Output of a DFT surrogate for materials that may not exist (not simulated directly):

ML-r²SCAN gives CaBe9Cu2Pd15 (P-42m) a T_lum (film thickness 10 nm) of 29 %.

ML-r²SCAN predicts that Mo4C (P2_1) has a T_lum (film thickness 10 nm) of 14 %.

ML-r²SCAN gives GaAg2Zn9 (R-3m) a T_lum (film thickness 10 nm) of 12 %.

ML-r²SCAN predicts that SrZn3 (Pmmn) has a T_lum (film thickness 10 nm) of 39 %.

ML-r²SCAN predicts that Co6Sn2B (Fm-3m) has a T_lum (film thickness 10 nm) of 28 %.

ML-r²SCAN gives ThIr6Al5 (Cmmm) a T_lum (film thickness 10 nm) of 27 %.

ML-r²SCAN gives Ti3Pt2Si4 (C2/m) a T_lum (film thickness 10 nm) of 24 %.

ML-r²SCAN gives Sr2AgPt (P21/m) a T_lum (film thickness 10 nm) of 37 %.

ML-r²SCAN predicts that Ba2Cu4AgSb3 (P-4m2) has a T_lum (film thickness 10 nm) of 31 %.

ML-r²SCAN predicts that Ti4Ge2Al3 (C2/m) has a T_lum (film thickness 10 nm) of 25 %.

ML-r²SCAN gives WRuRhGa (Pmmm) a T_lum (film thickness 10 nm) of 14 %.

ML-r²SCAN gives CaHfFePd2 (I-4m2) a T_lum (film thickness 10 nm) of 30 %.